Estimated by a model fitted to DFT

Pm-3m TbHg(100) on C2/c GdNbO4(010) | ML-r²SCAN+rVV10 (remark: this method failed a lab check: work of separation) | work of separation: 1.89 J m-2
film of cubic NiAl(110) on TaN(10-11) [P-62m] | ML-r²SCAN+rVV10 | work of separation: 2.67 J m-2
film of hexagonal Ti3AlC2(0001) on hexagonal Mo2GaC(0001) | ML-r²SCAN+rVV10 | work of separation: 5.74 J m-2
Mg(0001) on MoSi2(101) (molybdenum disilicide structure) | ML-r²SCAN+rVV10 (remark: this method has passed no lab check, and failed one on pairs that react) | work of separation: 2.08 J m-2